Machine-learning estimates, not calculations

Cmcm ZrTe5(010) on Pmn21 AgCd2GaS4(010) | ML-r2SCAN+rVV10 (remark: this method failed a lab check: work of separation) | work of separation: 0.3 J/m²
ZrSi₂ (001)/SrMg₂Sb₂ (101̄1) interface | ML-r2SCAN+rVV10 (remark: this method failed a lab check: work of separation) | work of separation: 0.9 J/m²
NaHF₂ (011̄2)/CdP₂ (110) interface | ML-r2SCAN+rVV10 | work of separation: 0.4 J/m²
TiW (100) [bcc (100)]/Ru (0001) interface | ML-r2SCAN+rVV10 | work of separation: 5.1 J/m²
VFeSb (110)/AlP (110) interface | ML-r2SCAN+rVV10 | work of separation: 2.5 J/m²
Pt3Sn(111) on SrMoO4(001) (scheelite structure) | ML-r2SCAN+rVV10 (remark: this method failed a lab check: a work of adhesion's change between two substrates) | work of separation: 0.7 J/m²
Ag (111)/BaTiF₆ (101̄0) interface | ML-r2SCAN+rVV10 (remark: this method failed a lab check: work of separation) | work of separation: 0.3 J/m²
ScNi₂ (111)/AlSb (111)A interface | ML-r2SCAN+rVV10 (remark: this method failed a lab check: work of separation) | work of separation: 2.7 J/m²
CaAg (111)/Au (100) interface | ML-r2SCAN+rVV10 | work of separation: 2.5 J/m²
Fm-3m Rh2P(110) on P4/mcc TaTe4(110) | ML-r2SCAN+rVV10 | work of separation: 1.3 J/m²
LaGaO₃ (100)/cubic GaN (110) interface | ML-r2SCAN+rVV10 | work of separation: 2.5 J/m²
Bi₄Se₃ (0001)/NiSi (111) interface | ML-r2SCAN+rVV10 | work of separation: 1.3 J/m²